Q: What does ML-r2SCAN give for Be2SrO3 (P-3m1, no. 164) (remark: without LO-TO splitting)?
A: The highest zone-center phonon is 961 cm⁻¹.

Q: What does ML-PBE0 give for Hf3Zn3YF21 (P4212, no. 90) (remark: without LO-TO splitting)?
A: The highest zone-center phonon is 655 cm⁻¹.

Q: What does ML-r2SCAN give for ScBO3 (R-3c) (remark: without LO-TO splitting)?
A: The highest zone-center phonon is 1232 cm⁻¹.

Task: estimate the ML-r2SCAN result for NbSc2 (Fd-3m, no. 227) (remark: without LO-TO splitting).
Answer: highest zone-center phonon 250 cm⁻¹

Task: estimate the ML-r2SCAN result for Fe2BPt2N (P3m1, no. 156) (remark: without LO-TO splitting).
Answer: highest zone-center phonon 882 cm⁻¹

Q: What does ML-r2SCAN+rVV10 give for Fe2InAg3Se6 (I-4, no. 82) (remark: without LO-TO splitting)?
A: The highest zone-center phonon is 256 cm⁻¹.

Q: What does ML-r2SCAN give for TaTh2BiO8 (I-42m, no. 121) (remark: without LO-TO splitting)?
A: The highest zone-center phonon is 736 cm⁻¹.

Task: estimate the ML-r2SCAN result for Al6Cd4O13 (R-3, no. 148) (remark: without LO-TO splitting).
Answer: highest zone-center phonon 850 cm⁻¹